Machine-learning estimates for materials that may not exist (not simulated directly)

## monoclinic Ge1 O5 Pd1 Sr1 (space group C2/c)
ML-DFT (PBEsol) results
estimated bandgap energy: 0.12 eV

## orthorhombic In1 Mn1 Sr2 Te5 (space group Cmc2_1)
ML-r2SCAN+rVV10 results
estimated bandgap energy: 0.00 eV

## trigonal O2 P1 Sc2 Ta1 (space group P-3m1)
ML-DFT (r2SCAN) results
estimated bandgap energy: 0.00 eV

## monoclinic I1 Li1 O6 Sr2 (space group C2/m)
ML-r2SCANh results
estimated bandgap energy: 4.47 eV